β-Al1.25Ga0.75O3/β-Al1.25In0.25Ga0.5O3 on β-Al0.75In0.5Ga0.75O3(−201) was studied in an ML model of a dielectric-dependent hybrid + SOC (remark: this method failed a lab check), where its electron barrier from the first layer into the second equals -0.2 eV.
The point defect Rb_{i} in zircon-type ErPO4 (at the chemical potential limit most favorable to the defect) was studied in ML-r2SCAN with HSE06 band edges (remark: further charges may be stable), where its formation energy with Fermi level in mid gap equals 5.9 eV.